Estimates for ideal, clean interfaces

{"compound": "CuZn(110)/Ca-terminated CaSnO₃(010) stack", "method": "ML-estimated r²SCAN+rVV10", "remark": "this method failed a lab check: a work of adhesion's change between two substrates", "work of separation (WoS) [J/m^2]": 1}